Surrogate-model predictions

ML-predicted r2SCAN+rVV10 predicts that cubic Fe(110) on delafossite PtCoO2(0001) has a W_sep of 5.98 J/m^2.
ML-predicted r2SCAN+rVV10 gives tetragonal TaRu(101) on hexagonal SrPd5(10-10) a W_sep of 4.41 J/m^2.